| Compound | Space group | Case | Functional | Remark | Result |
|---|---|---|---|---|---|
| Cd1 Cu2 Ge1 Te4 | I$\bar{4}$ | 300 K | ML-r2SCAN+rVV10 | - | lattice heat diffusivity 3.58 mm²/s |
| TaMn4In3Ni2Pd6 | P4mm | - | ML-r2SCAN | - | intensity reflection coefficient at 550 nm 51.9 % |
| N5 Sc1 Ti4 | R$\bar{3}$m | - | ML-r2SCAN | - | stiffness coefficient c$_{12}$ 143 GPa |
| amorphous Ge46Se38Ga16 | - | - | ML-r2SCAN+rVV10 | a learned potential made the glass | mean coordination 3.4 |
| La6HoTlCu9Pd | Pm | - | ML-r2SCAN | - | Im ε$_{inter}$ at ħω = 5 eV 6.66 |
| CuPd(110)/SrMoO$_{4}$(001) stack | - | - | ML-r2SCAN+rVV10 | this method failed a lab check | contact angle 128 degrees |
| SrMgScAu2 | C2/m | - | ML-r2SCAN | - | bulk resistivity × electron mean free path 22.8 ×10⁻¹⁶ Ω m² |
| As1 Se3 Sn1 | R$\bar{3}$ | - | ML-r2SCAN+rVV10 | - | c-axis hole effective mass 0.67 mₑ |
| Co3 Zr1 | Pm$\bar{3}$m | - | ML-r2SCAN | - | imaginary permittivity ε″ at 633 nm 35.6 |
| Ir1 Lu2 Ni2 O11 W1 | P2$_{1}$/m | - | ML-r2SCAN+U | - | VB1–VB2 splitting in the spin channel of the VBM 0.002 eV |
| C$_{14}$H$_{13}$IO$_{3}$ | P$\bar{1}$ | - | ML-r2SCAN | - | r2SCAN gap without SOC 3.10 eV |
| Al1 Bi2 Pd1 Y4 | R$\bar{3}$m | - | ML-r2SCAN | - | imaginary permittivity ε″ at 633 nm 14.6 |
| Ni7 Se4 Zr3 | C2/m | - | ML-r2SCAN | - | intensity reflection coefficient at 650 nm 51.1 % |
| Cu1 O5 Ra1 Y2 | Pbam | - | ML-r2SCAN+U shifted to the HSE06 gap | - | optical anisotropy Δn in the long-wavelength limit 0.079 |
| Cs2 Ge1 Ni3 O7 | Cmc2$_{1}$ | - | ML-r2SCAN+U | - | largest spin magnetic moment in an atom-centered sphere 1.42 μ_B |
| C2H5Li2NO6S | Pna21 | - | ML-r2SCAN+rVV10 | - | estimated band gap including spin-orbit coupling 5.86 eV |
| Zr35Zn32AgAu8 | P4/mmm | - | ML-r2SCAN | - | volume-normalized absorption cross section of a small nanosphere in water (400–700 nm) 14.9 μm²/μm³ |
| Ba1 Mg4 Pd4 Sc2 | Immm | - | ML-r2SCAN | - | Im ε$_{inter}$ at ħω = 1.5 eV 20.2 |
| Cr1 Ge7 N16 Zn8 | P1 | - | ML-r2SCANh | - | magnetization 0.056 T |
| Ni10Pd9H2 | R-3m | - | ML-r2SCAN | - | spin polarization ratio at the Fermi energy (absolute value) 64.1 % |
| As1 Ge1 P1 Zn1 | Cc | 300 K | ML-r2SCAN | - | median heat-carrier speed 2.84 km/s |
| Rb2 S6 Sc2 Ti1 | C2/m | - | ML-HSE06 | - | estimated band gap including spin-orbit coupling 1.91 eV |
| D03 Fe$_{3}$Si(111) on a cubic ZrOS(110) substrate | - | - | ML-r2SCAN+rVV10 with HSE06 band edges | this method failed a lab check | Schottky barrier Φ$_{p}$ 2.57 eV |
| Mo1 Te2 Ti8 Zr16 | R3m | - | ML-r2SCAN+rVV10 | - | density of states at the Fermi level 0.92 per eV per atom |
| fcc Al(111) on an orthorhombic RbO(011) substrate | - | - | ML-r2SCAN+rVV10 with HSE06 band edges | this method failed a lab check | Schottky barrier Φ$_{p}$ 0.88 eV |
| Fe2SiS3 | Cc | - | ML-r2SCAN | - | max. thickness-shear k² 0.9 % |
| Y2Sc12GeTeSe10 | R-3m | - | ML-r2SCAN+rVV10 | - | Im ε$_{inter}$ at ħω = 0.75 eV 20.7 |
| Ga1 Mg4 Zr1 | I4/mcm | - | ML-r2SCAN | - | Pugh ratio (K/G) 1.96 |
| C$_{15}$H$_{14}$ClN$_{2}$Pt$_{3}$V | Pc | - | ML-r2SCAN+rVV10 shifted to the HSE06 gap | - | optical birefringence at 589 nm 0.40 |
| N8 Na1 Nb3 | P2$_{1}$/c | - | ML-r2SCAN | - | stiffness coefficient c$_{33}$ 151 GPa |
| Au1 Cr3 | P4/mmm | - | ML-r2SCAN | - | Fermi-surface rms average of v$_{F}$ 4.44 ×10⁵ m/s |
| a-Sb$_{0.52}$Te$_{0.29}$S$_{0.19}$ | - | - | ML-r2SCAN+rVV10 | a learned potential made the glass | mean coordination 2.7 |